Surrogate-model predictions

{"formula": "I4/mcm Co2B(110) grown on Pn-3m SiC2N4(100)", "xc": "estimated r2SCAN+rVV10", "remark": "this method failed a lab check: work of separation", "work of separation [J/m²]": 1.17}
{"formula": "Pnnm PtGe2(010) grown on P6_3/mmc Cd(10-11)", "xc": "estimated r2SCAN+rVV10", "work of separation [J/m²]": 1.57}